Surrogate-model predictions

- PtSi(011) [Pnma] on a Cd(0001) [P6$_{3}$/mmc] substrate: surrogate r2SCAN+rVV10 work of separation 1.49 J m-2
- I4/mcm Fe2B(211) on I4/mmm Sm2O2Te(101): surrogate r2SCAN+rVV10 (remark: this method failed a lab check: work of separation) work of separation 1.52 J m-2
- NbO(100) [Pm$\bar{3}$m] on a BaCu$_{2}$O$_{2}$(001) [I4$_{1}$/amd] substrate: surrogate r2SCAN+rVV10 (remark: this method failed a lab check: work of separation) work of separation 1.96 J m-2
- Im-3m W(110) on C2/m Ta2Te3(20-1): surrogate r2SCAN+rVV10 work of separation 1.44 J m-2
- Mo$_{2}$N(001) [I4$_{1}$/amd] on a WB(112) [I4$_{1}$/amd] substrate: surrogate r2SCAN+rVV10 work of separation 4.45 J m-2
- CaO$_{2}$(001) [I4/mmm] on a ScPdSb(100) [F$\bar{4}$3m] substrate: surrogate r2SCAN+rVV10 work of separation 0.72 J m-2
- Ir$_{3}$Si(101) [I4/mcm] on an IrO$_{2}$(110) [P4$_{2}$/mnm] substrate: surrogate r2SCAN+rVV10 work of separation 2.47 J m-2
- Fe(110) [Im$\bar{3}$m] on a CaZrO$_{3}$(100) [Pnma] substrate: surrogate r2SCAN+rVV10 (remark: this method failed a lab check: work of separation) work of separation 1.81 J m-2